{"compound": "ordered ThAs0.5P0.5", "space_group": "C2, No. 5", "method": "ML-r2SCAN", "resistivity at 300 K [μΩ cm]": 21.4}
{"compound": "Eu/AlGaN2 (0001) Schottky junction", "method": "ML-r2SCAN", "interface energy [J/m²]": 0.12}
{"compound": "In0.125Al0.875As0.0625Sb0.9375/InAs0.125P0.5625Sb0.3125 heterostructure, (110) orientation, at the in-plane lattice constant of InP", "method": "ML-HSE06 + SOC", "remark": "this method failed a lab check", "hole barrier from the first layer into the second [eV]": 0.19}
{"compound": "cubic TiRu (100)/hexagonal Si3N4 (10-10) contact", "method": "ML-r²SCAN+rVV10 with HSE06 band edges", "remark": "this method failed a lab check", "electron barrier [eV]": 3.17}
{"compound": "(001)-oriented LiTiTaO5 surface", "space_group": "P-1, No. 2", "method": "ML-r2SCAN", "ionization potential [eV]": 7.14}
{"compound": "tetragonal NbO2 (101) deposited on hexagonal BN (0001)", "method": "ML-r²SCAN+rVV10", "remark": "this method failed a lab check", "work of separation [J/m²]": 0.32}
{"compound": "Zn2Ta2O7", "space_group": "C2/c", "system": "at 300 K", "method": "ML-r2SCAN", "isotopically pure lattice thermal conductivity [W/(m K)]": 3.8}
{"compound": "Ag2MgO2", "space_group": "P2_12_12, No. 18", "method": "ML-r²SCAN+rVV10", "bulk modulus [GPa]": 107}